Predictions of a model fitted to DFT for materials that may not exist (not calculations)

Crystal, Space group, System, Theory, Remark, Transition level above valence band (+1/0) [eV]
ScS₃, P2₁/c, Cl_S defect, ML-HSE06 hybrid DFT, further charges may be stable, 0.79